Machine-learning estimates, not calculations

With ML-r2SCAN+rVV10, we obtain for L10 NbIr(101) on a β-MoTe₂(001) substrate a W_sep of 1.51 J/m2.
Calculations on cubic LaPt₂(111) on a hexagonal WSe₂(0001) substrate with ML-r2SCAN+rVV10 (remark: this method failed a lab check: work of separation) yield a W_sep of 1.2 J/m2.
With ML-r2SCAN+rVV10, we obtain for cubic LaCd(111) on a hexagonal NbN(101̄0) substrate a W_sep of 2.13 J/m2.
With ML-r2SCAN+rVV10, we obtain for cubic HfRu(100) on a triclinic HfZrO₄(110) [baddeleyite (110)] substrate (remark: this method failed a lab check: work of separation) a W_sep of 2.3 J/m2.